Estimated by a model fitted to DFT

estimated HSE06 run on diamond cubic Si (Fd-3m), Mg_Si substitutional defect immediately neighbouring the Si vacancy finished: complex binding energy, Mg_Si(-1) + v_Si(0) → Mg_Si–v_Si(-1) = 2.47 eV
ML-predicted HSE06 run on rutile SnO2, Mg on Sn's site next to interstitial N finished: complex binding energy for total charge +1 = 3.16 eV
ML-predicted HSE06 run on 4H-SiC (P63mc), titanium in place of one silicon atom paired with a Cu_i interstitial finished: pair binding energy at total charge 0 = 0.92 eV
ML-predicted HSE06 run on quartz-type GeO2, complex of aluminum replacing a germanium atom and carbon substituting for oxygen finished: binding energy (positive if they attract) (Al_Ge(0) + C_O(+3) → Al_Ge–C_O(+3)) = 3.47 eV
ML-estimated HSE06 run on A-type La2O3, As on O's site next to Y on La's site finished: E_B (neutral) = 0.35 eV
ML-predicted HSE06 run on monoclinic HfO2 (P21/c), phosphorus at an oxygen site paired with a W_Hf substitution finished: binding energy of the +1 complex = 1.78 eV
ML-estimated HSE06 run on α-Al2O3, single Hf atom replacing Al in the first coordination shell of one P atom in place of a host Al atom finished: binding energy evaluated at the conduction band's bottom = 2.17 eV
estimated HSE06 run on wurtzite ZnO, Sc_Zn substitution next to the Zn vacancy finished: binding energy associated with Sc_Zn(+1) + v_Zn(-1) → Sc_Zn–v_Zn(0) = 0.75 eV
estimated HSE06 run on cubic In2O3, Li_In-Li_In pair finished: binding energy (attraction positive) for Li_In(-1) + Li_In(-1) → Li_In–Li_In(-2) = 0.76 eV
estimated HSE06 run on beta-Ga2O3 (C2/m), Ti_Ga-H_i complex finished: binding energy (positive if they attract) (Ti_Ga(0) + H_i(+1) → Ti_Ga–H_i(+1)) = 0.02 eV
estimated HSE06 run on hafnon (HfSiO4), Mo at a site normally held by Hf next to substitutional F on the O site finished: charge-conserving binding energy for F_O(+1) + Mo_Hf(+1) → F_O–Mo_Hf(+2) = -0.29 eV
ML-HSE06 run on Si2N2O (Cmc21), one As atom in place of a host Si atom next to substitutional Se on the N site finished: pair binding energy (As_Si(+1) + Se_N(+1) → As_Si–Se_N(+2)) = -0.9 eV
ML-predicted HSE06 run on diamond-cubic Ge (Fd-3m), substitutional Pd on the Ge sublattice beside substitutional In on the Ge sublattice finished: binding energy (positive if they attract) (Fermi level at the valence band's top) = 0.7 eV
surrogate HSE06 run on zinc-blende ZnS, Hf-on-Zn substitution and the B_Zn substitutional defect side by side finished: binding energy of the pair in charge state +1 = 0.46 eV
ML-HSE06 run on ZnTe (F-43m), C on Te's site next to W on Zn's site finished: binding energy (positive if they attract) (Fermi level at the valence band's top) = 1.16 eV
surrogate HSE06 run on tungstenite (WS2) (P63/mmc), nearest-neighbour configuration of a single Sr atom replacing W and an interstitial O atom finished: pair binding energy (Sr_W(-1) + O_i(0) → Sr_W–O_i(-1)) = 0.82 eV
ML-HSE06 run on wurtzite AlN, As on N's site next to Re on Al's site finished: binding energy (positive if they attract) (As_N(0) + Re_Al(-1) → As_N–Re_Al(-1)) = 0.88 eV
ML-predicted HSE06 run on hexagonal GaN, vacant N site next to an extra, interstitial Cr atom finished: energy gain upon v_N(0) + Cr_i(0) → v_N–Cr_i(0) = 2.5 eV
surrogate HSE06 run on bixbyite Y2O3, substitutional Cl on the O sublattice next to Cl replacing an O atom finished: binding energy (positive if they attract) (Cl_O(-1) + Cl_O(0) → Cl_O–Cl_O(-1)) = 0.44 eV
estimated HSE06 run on h-BN, Re on the B sublattice with substitutional S on the N site as its nearest neighbour finished: defect-pair binding energy for Re_B(+2) + S_N(+1) → Re_B–S_N(+3) = -1.66 eV
estimated HSE06 run on zinc-blende SiGe, Ru occupying one Ge site next to interstitial Li, an ordered alloy finished: binding energy (positive if they attract) (Ru_Ge(-1) + Li_i(+1) → Ru_Ge–Li_i(0)) = 0.68 eV
ML-HSE06 run on alpha-SnO (P4/nmm), Be on Sn's site next to interstitial vanadium (V, which isn't a vacancy) finished: binding energy Eb for (Be_Sn–vanadium_i)^• formed from Be_Sn′ + vanadium_i^•• (positive means attraction) = 2.41 eV
ML-estimated HSE06 run on zinc-blende GaP (F-43m), Lu on Ga's site next to interstitial F finished: binding energy (positive if they attract) (Lu_Ga(0) + F_i(-1) → Lu_Ga–F_i(-1)) = 0.51 eV
ML-estimated HSE06 run on monoclinic ZrO2, Ge_Zr-Li_Zr complex finished: binding energy (positive if they attract) (Fermi level at the host's own trapped hole's level) = -0.24 eV